# Properties predicted by machine learning for real and hypothetical materials

formula, symmetry, system, method, remark, result
cubic Cu3Y3As4, No. 220, temp. 300 K, ML-r2SCAN, -, kL (no isotope scattering) 2.50 W m-1 K-1
monoclinic Ag2NiY3F12, No. 13, -, "ML-r2SCAN, from the Fermi surface", -, direction-averaged plasma frequency 0.79 eV
monoclinic BiNaO2, No. 15, "Bi–Na antisite pair, charge: 0", ML-r2SCAN, -, formation energy of a close antisite pair 1.02 eV
ZnBe3Te4, P-43m, Fe on Be's site, ML-r2SCAN with HSE06 band edges, further charges may be stable, ε(0/-1) − Ev 1.79 eV
monoclinic MgC4O4·2H2O, No. 15, -, ML-r2SCAN, without LO-TO splitting, highest phonon wavenumber at q = 0 (without LO–TO splitting) 3558 cm^-1
amorphous Ge10As20Se70, -, -, ML-r2SCAN+D3, a learned potential made the glass, predicted E_gap (excl. tail states) 1.74 eV
Zr6Nb3C2N7, R-3m, -, "ML-r2SCAN, quasi-harmonic to first order", -, αV/3 at room temperature (r2SCAN) 6.7 ppm/K
ZrNi, Pmma, "Ni and Zr on each other's sites, charge: 0", ML-r2SCAN, -, formation energy of a close antisite pair 2.74 eV
Cs2K6Hf3ZrTe4O24, P-1, -, ML-r2SCAN, -, clamped-ion dielectric permittivity ε(∞) 3.68
rhombohedral SnSrGe3, No. 166, -, ML-r2SCAN+rVV10, -, shear elastic modulus 33.4 GPa
monoclinic SrBaSiS4, No. 11, "(10-1) facet, from the bulk band edges", ML-r2SCAN+rVV10, -, valence band maximum below the vacuum level 4.60 eV
ZnTe/GaAs on GaAs(110), -, -, ML-HSE06+SOC, this method failed a lab check, CBO (GaAs − ZnTe) -0.49 eV
tetragonal ordered Ga0.5Al0.5N, No. 122, "magnesium atom occupying a gallium lattice site (Mg_Ga), in the growth limit that most favours this defect", ML-r2SCAN with HSE06 band edges, further charges may be stable, energy of defect formation with the Fermi level at the gap centre 0.86 eV
Ti3GaRe9B27Ru6, C2/c, -, ML-r2SCAN, -, E_f -0.44 eV per atom
hexagonal YN5H27B3, No. 173, -, ML-r2SCAN+rVV10, -, predicted band-gap energy 5.75 eV
W3IrPd2, Cmmm, -, ML-r2SCAN, -, E_f -0.06 eV per atom